Estimated by a model fitted to DFT

Within estimated HSE06, Ag on the Si sublattice in the first coordination shell of a single P atom replacing Si in diamond cubic Si is found to have a charge-neutral pair binding energy of 1.51 eV. Substitutional K on the Ga site with the Cd-on-Ga substitution as its nearest neighbour in wurtzite GaN was studied in surrogate HSE06, where its binding energy (positive if they attract) (Fermi level at the conduction band's bottom) equals -0.85 eV. B on Ga's site next to Ti on Ga's site in β-Ga2O3 [C2/m] was studied in ML-HSE06, where its energy lowering upon pairing, B_Ga(0) + Ti_Ga(+1) → B_Ga–Ti_Ga(+1) equals 0.15 eV. Within estimated HSE06, a nearest-neighbor pair of a C_Y substitution and Al substituting for Y in bixbyite Y2O3 is found to have a fixed-charge binding energy (q = +1) of 0.96 eV. The Ga_Al-Na_i pair in wurtzite AlN was studied in ML-HSE06, where its binding energy associated with Ga_Al(0) + Na_i(-1) → Ga_Al–Na_i(-1) equals 0.66 eV. A boron atom occupying a hafnium site paired with substitutional phosphorus on the hafnium sublattice in monoclinic HfO2 [P21/c] was studied in ML-HSE06, where its binding energy for all-neutral constituents equals 4.28 eV. A single Ga interstitial in the first coordination shell of Fe occupying one Ga site in In0.5Ga0.5As, with In and Ga in alternate (001) planes (the real alloy is mostly random) was studied in ML-estimated HSE06, where its neutral binding energy equals 1.21 eV. Interstitial F next to Be on the C sublattice in cubic diamond (C) was studied in ML-estimated HSE06, where its binding energy (positive if they attract) (Fermi level at the valence band's top) equals 3.48 eV. Within ML-estimated HSE06, Ca on Hf's site next to interstitial O in Hf0.5Zr0.5O2 in hafnia's polar orthorhombic form, with Hf and Zr in alternate (001) planes is found to have an energy lowering upon pairing, Ca_Hf(0) + O_i(0) → Ca_Hf–O_i(0) of 1.46 eV. A complex of Zn at a Si site and the N vacancy in β-Si3N4 was studied in ML-HSE06, where its binding energy associated with Zn_Si(-2) + v_N(+1) → Zn_Si–v_N(-1) equals 3.12 eV. Ti on Ge's site next to interstitial Co in rutile GeO2 [P42/mnm] was studied in ML-predicted HSE06, where its binding energy for all-neutral constituents equals 0.18 eV. Re on the Al sublattice in the first coordination shell of substitutional Nb on the Al site in alpha-Al2O3 was studied in ML-predicted HSE06, where its complex binding energy with E_F at the valence band's top equals -2.84 eV. Within ML-predicted HSE06, the 1NN complex of a single Pd atom replacing C with As at a site normally held by C in 4H-SiC is found to have a binding energy (attraction positive) for As_C(+1) + Pd_C(-1) → As_C–Pd_C(0) of 0.4 eV. A complex of niobium at a zirconium site and a chromium interstitial in zircon, ZrSiO4 was studied in ML-predicted HSE06, where its energy lowering upon pairing, Nb_Zr(+1) + Cr_i(+1) → Nb_Zr–Cr_i(+2) equals -0.02 eV. Within ML-HSE06, a nearest-neighbor pair of C substituting for La and C substituting for La in hexagonal La2O3 is found to have a binding energy (attraction positive) for C_La(+1) + C_La(+2) → C_La–C_La(+3) of 1.28 eV. Within ML-HSE06, Ca on In's site next to Te on P's site in zinc-blende InP is found to have a binding energy (positive if they attract) (Fermi level at mid-gap) of 0.44 eV. Within ML-predicted HSE06, La on Zn's site next to Y on Ga's site in InGaZnO4 [P2/m] (an ordered alloy) is found to have a binding energy with the Fermi level at mid-gap of 0.11 eV. Within ML-HSE06, Ga on Mg's site next to Se on O's site in rock-salt MgO is found to have a complex binding energy for total charge +3 of -0.61 eV. A single Mo atom replacing Zr and the F_i defect side by side in monoclinic ZrO2 [P21/c] was studied in estimated HSE06, where its binding energy of the complex formed via Mo_Zr(0) + F_i(-1) → Mo_Zr–F_i(-1) equals 0.1 eV. An extra Mn atom between lattice sites as a nearest neighbour of the Cu_Zn substitutional defect in wurtzite ZnO was studied in surrogate HSE06, where its complex binding energy for total charge +1 equals 1.02 eV. Within surrogate HSE06, substitutional Zr on the Al site in the first coordination shell of Be occupying one La site in rhombohedral LaAlO3 [R-3c] is found to have a defect-pair binding energy for Be_La(+1) + Zr_Al(+1) → Be_La–Zr_Al(+2) of 0.42 eV. Within estimated HSE06, the nearest-neighbour configuration of a vacancy on the Mo sublattice and an interstitial Mn atom in bulk 2H-MoS2 is found to have a binding energy at E_F = mid-gap of 3.25 eV. Interstitial Cu next to interstitial S in 2H-WS2 [P63/mmc] was studied in surrogate HSE06, where its pair binding energy at total charge 0 equals 0.8 eV. Within ML-estimated HSE06, the 1NN complex of F occupying one O site with W at a site normally held by Be in wurtzite BeO is found to have a complex binding energy, F_O(+1) + W_Be(+1) → F_O–W_Be(+2) of -0.36 eV. A complex of yttrium in place of one silicon atom and a copper interstitial in low quartz (SiO2) was studied in ML-predicted HSE06, where its binding energy of the neutral pair equals 6.18 eV. Within ML-predicted HSE06, a nearest-neighbor pair of substitutional rhenium on the indium sublattice and phosphorus on the indium site in bixbyite In2O3 is found to have a pair binding energy (P_In(+1) + Re_In(+1) → P_In–Re_In(+2)) of 0.65 eV. Substitutional Na on the Hf site paired with Sn at a site normally held by Si at nearest-neighbour distance in hafnon, HfSiO4 was studied in estimated HSE06, where its E_B (neutral) equals 0.5 eV. A single Sb atom replacing Si adjacent to As occupying one Si site in Si2N2O [Cmc21] was studied in surrogate HSE06, where its fixed-charge binding energy (q = +2) equals -0.57 eV. Within estimated HSE06, one Cl atom in place of a host O atom as a nearest neighbour of the Lu-on-Cu substitution in Cu2O [Pn-3m] is found to have a binding energy, neutral complex from neutral partners of 0.96 eV. Within surrogate HSE06, molybdenum substituting for germanium paired with substitutional tellurium on the germanium sublattice in germanium is found to have a neutral binding energy of 0.84 eV.